Formula; Space group; Case; Functional; ΔEf [eV]
ScSbS3; P21/m; neutral S vacancy, S-rich; ML-HSE06+D3; 2.09
PtSiO4; P-3; neutral Pt vacancy, Pt-rich; ML-r2SCAN; 6.92
AcCu3Cr2Mg2O12; Pn-3; neutral missing oxygen atom, O-rich; ML-r2SCAN; 1.93
CaZrN2; Pmmn; neutral missing zirconium atom, Zr-rich; ML-r2SCAN; 9.92
Zn2SeS; I-42d; neutral missing zinc atom, Zn-rich; ML-r2SCAN+rVV10; 4.09
HfTi4N4; I4/m; neutral N vacancy, N-rich; ML-r2SCAN; 3.73
RbYU2O8; R-3m; neutral missing oxygen atom, O-rich; ML-r2SCAN; 3.94
MnZn5; Cmmm; neutral missing manganese atom, Mn-rich; ML-r2SCAN; 0.71
Ta3InC2; P6_3/mmc; neutral missing indium atom, In-rich; ML-r2SCAN; 2.04
Np6Si3S14; P3; neutral missing sulfur atom, S-rich; ML-r2SCAN; 3.19
Sc2TaC3; C2/m; neutral missing tantalum atom, Ta-rich; ML-r2SCAN; 7.52
Ti2RuB2; P4/mnc; neutral missing ruthenium atom, Ru-rich; ML-r2SCAN; 3.20
NiTiO3; R-3; neutral missing oxygen atom, O-rich; ML-r2SCAN; 5.47
IrPtCuGa; F-43m; neutral Pt vacancy, Pt-rich; ML-r2SCAN; 1.25
Sr4MnO6; R-3c; neutral O vacancy, O-rich; ML-r2SCAN; 4.47
Sc4SiP2O13; C2; neutral O vacancy, O-rich; ML-r2SCAN; 4.64
ZrGa2; Immm; neutral missing zirconium atom, Zr-rich; ML-r2SCAN; 2.63
SrY6In11Au2; Cmmm; neutral In vacancy, In-rich; ML-r2SCAN; 1.14
TiNbN2; I4_1/amd; neutral missing nitrogen atom, N-rich; ML-r2SCAN; 2.09
CoRhBe2; Fm-3m; neutral missing rhodium atom, Rh-rich; ML-r2SCAN; 2.48
Cu2MoO3; P21/m; neutral O vacancy, O-rich; ML-r2SCAN; 4.11
Hf3TiC4; R-3m; neutral missing carbon atom, C-rich; ML-r2SCAN; 0.85
TaMoIr2; I4/mmm; neutral missing molybdenum atom, Mo-rich; ML-r2SCAN; 2.30
CaIr2Zn3; P6/mmm; neutral missing calcium atom, Ca-rich; ML-PBEsol; 3.37